Estimates, from a fitted model

For each compound: ML-estimated band gap [eV]; ML-estimated bulk modulus [GPa]; ML-estimated atomic volume [Å³]; ML-estimated thermal conductivity [W/(m K)]
Er1.96Ga0.04S3 | 2.79, 80, 23.1, 2.16
Li0.97Ag0.03GaS2 | 3.91, 52, 19.89, 6.2
Li2GeS3 | 3.26, 37, 20.2, 4.23
Ba3Cr3P2Rh2O20 | 1.44, 58, 14.36, 1.94
Mg0.9Ni0.1O | 4.99, 160, 9.33, 13.4
Ba3Bi2O9Se | 2.58, 76, 16.68, 1.02
O6ReScSr2 | 0.88, 170, 12.82, 3.83
In0.35Pr0.65VO4 | 2.85, 100, 14.03, 2.99
Rb2AgAsSO3 | 2.69, 28, 21.2, 0.69
GaAs0.94N0.06 | 1.20, 77, 21.9, 12.9
CsZr0.4W1.6O6 | 3.52, 67, 15.81, 1.38
Nb0.95Ta0.05O2 | 0.56, 230, 11.70, 2.66
Cs2Sn2FBr5 | 2.26, 15, 36.4, 0.403
Ba2NaCu3O5 | 1.02, 71, 15.18, 2.05
Mg0.56Cu0.44SiN2 | 3.53, 190, 10.47, 8.8
Be2SnO4 (R-3, No. 148) | 4.85, 190, 9.50, 12.2
SnS1.79Te0.21 | 1.61, 31, 24.2, 2.15
Sm2GdO4Cl | 4.70, 100, 16.80, 2.46
Cs2Ag2GeS4 | 2.98, 21, 28.2, 0.475
Cs2CuCl3.7Br0.3 | 2.01, 16, 32.7, 0.65
H2Ge6S13 | 3.19, 16, 23.2, 2.02
Sr2GaSiSbSe7 | 2.01, 37, 27.0, 0.472
CeGaBr6 | 3.30, 17, 32.5, 0.74
LiTa3(SbO3)4 | 3.41, 62, 14.70, 1.62
K5Gd3Hg3Te10 | 1.65, 24, 34.7, 0.64
GdCoO3 | 1.27, 180, 10.54, 5.6
KAg5(SbS4)2 | 1.84, 35, 24.6, 0.313
KCr5Se8 | 0.73, 56, 21.0, 1.81
TaTl3Se0.04S3.96 (I-43m) | 2.18, 22, 28.0, 0.388
PrMg0.08Cd2.92P3 | 0.83, 62, 23.5, 2.34
K0.95Ag0.05SbTeO6 | 2.79, 90, 14.87, 3.95
CoSiAgPdO6 | 1.48, 120, 11.24, 3.15